Estimated by a model fitted to DFT

cubic calcium fluoride, complex formed by a Ge-on-Ca substitution and a Ca self-interstitial ($\mathrm{Ge_{Ca}}$–$\mathrm{Ca_{i}}$) by ML-predicted HSE06 hybrid DFT -> binding energy (E$_F$ at midgap, > 0 is attractive) 0.67 eV
beta-gallium oxide in No. 12, complex formed by a C-on-Ga substitution and a C-on-O substitution (CGa–CO) by estimated HSE06 hybrid DFT (remark: shallow levels aren't counted) -> charge-state transition level (1+/0) referenced to the VBM 3.19 eV
4H-silicon carbide, $\mathrm{In_{i}}$ migration, 3+ charge state by ML-estimated r2SCAN meta-GGA -> migration barrier 2.19 eV
monoclinic HfO2 in P21/c, Br on O's site next to interstitial Li by estimated HSE06 hybrid DFT -> binding energy ($\mathrm{Br_{O}}$ (q = -1) + $\mathrm{Li_{i}}$ (q = +1) → ($\mathrm{Br_{O}}$-$\mathrm{Li_{i}}$) (q = 0), > 0 is attractive) 0.63 eV